Compound & Symmetry & Functional & Hole mass [m_e] \\
\hline
MgCN$_{3}$H$_{6}$Br$_{3}$ & Cc, monoclinic & ML-r2SCAN+rVV10 & 4.2 \\
CdAl$_{2}$SeTe$_{3}$ & P1, triclinic & ML-r²SCAN & 0.80 \\
C$_{7}$H$_{6}$N$_{4}$FeGa$_{2}$ & P2$_{1}$/c, monoclinic & ML-r2SCAN+rVV10 & 12.3 \\
FrYCdBr$_{6}$ & P312, trigonal & ML-r2SCAN+rVV10 & 5.8 \\
Cs3Tl2I5 & C2/m & ML-r2SCAN+rVV10 & 3.16 \\
AgScMgTe$_{3}$ & Cmcm, orthorhombic & ML-r2SCAN+rVV10 & 0.38 \\
CsRbVSe3 & C2/m & ML-r2SCAN+rVV10 & 6.9 \\
Fr$_{2}$HfCl$_{6}$ & Fm$\bar{3}$m, cubic & ML-r2SCAN+rVV10 & 2.83 \\
cadmium gallium selenide & I$\bar{4}$, tetragonal & ML-r²SCAN & 0.88 \\
ordered Rb$_{0.5}$K$_{0.5}$At & R$\bar{3}$m, rhombohedral & ML-r2SCAN+rVV10 & 2.09 \\
Mg$_{2}$ZnCd$_{9}$Br$_{24}$ & Pnnm, orthorhombic & ML-r2SCAN+rVV10 & 2.96 \\
Fr$_{3}$NiO$_{6}$ & P2$_{1}$/c, monoclinic & ML-r2SCAN+U & 11.6 \\